| Formula | Symmetry | System | Functional | Remark | Result |
|---|---|---|---|---|---|
| AsO₅Sb | P2₁2₁2₁, no. 19 | Si substituting for Sb (SiSb) | ML-r2SCAN with HSE06 band edges | further charges may be stable | trap level E_t − E_v (0/−1) 1.87 eV |
| CoZn₃ | I4/mmm, no. 139 | (110) surface | ML-RPBE | - | RPBE E_ad(HCOO) -1.16 eV |